CaBe(CO3)2 [Pc], (100) surface, from the bulk band edges
functional: ML-HSE
ionization potential: 8.4 eV

In<sub>3</sub>Pd<sub>3</sub>Ni<sub>2</sub>Zr<sub>5</sub>Sb<sub>2</sub> [C2], neutral In vacancy defect, In-rich
functional: ML-r²SCAN
formation energy: 3.2 eV

amorphous Si88Al12 oxynitride with 11% N
functional: ML-r²SCAN
remark: a learned potential made the glass
formation energy: -2.7 eV/atom

amorphous SiO2/HfO2 with an oxide layer of 50% Al and 50% Gd, at 10.9×10¹⁴ cations/cm²
functional: ML-r²SCAN
remark: a learned potential made the glass; this method failed a lab check; the HfO2 is largely crystalline
threshold shift: -0.21 V